Estimates, from a fitted model

For each compound: ML-estimated formation enthalpy [eV/atom]; ML-estimated Debye temperature Θ_D [K]; ML-estimated heat conductivity [W m⁻¹ K⁻¹]; ML-estimated volume per atom [Å³]
Cs1 Eu3 F10: -3.9 260 2.07 15.79
As1 I7 Sr2: -1.2 120 0.375 41.4
Br1 Cl6 I2 K1: -0.70 130 0.55 31.6
La1 Ni1: -0.27 170 19.1 22.9
thallic sulfide: -0.24 140 0.74 25.8
In1 O8 Pb4 Ta1: -1.8 250 0.99 15.60
Ce1 Cl4 Na1: -2.5 230 1.06 26.3
OSi: -2.1 520 15.9 15.57
Al3 Co2: -0.47 600 28.9 13.11
Ca31 Ni20: -0.11 260 13.4 26.0
Gd0.95La0.05CoO2.968: -2.6 480 4.60 10.64
N1 Na3 O3 Te1: -1.3 310 1.51 15.11
Al1 Mn1 V2 W7: -0.05 360 19.6 15.04
Ca1 Cl8 Ga2: -1.8 180 0.94 28.3
HoSb3Cd3: -0.40 190 1.54 28.9
Au2 Br6 Cl3 Na3: -0.9 130 0.472 28.6
As3 Gd4: -1.4 240 2.09 25.4
KHN2: -0.10 290 2.54 14.84
Ga5 Ni3: -0.41 390 68 13.89
Ag1 Ni1: 0.15 290 85 13.91
O7 S2 Tb2: -2.7 380 3.50 13.08
AlBr0.06I2.94: -0.8 99 0.91 42.0
barium phosphide: -1.2 190 0.98 34.8
dihydrogen selenide: -0.06 170 4.19 17.22
OsGe2: -0.10 380 6.1 15.52
SmCu5Pt3: -0.39 270 44.7 15.02
HgRu2P2: -0.43 280 16.7 16.28
O3RbSb (Pm-3m): -1.8 490 8.6 13.90
Ba1 Li1 N1: -0.57 240 2.05 20.0
K2P2S4: -0.79 200 1.75 26.8
N7 Ti8: -1.8 810 36.4 10.05
Ba1 Br4 La2 O6 Os2: -2.2 200 1.56 20.7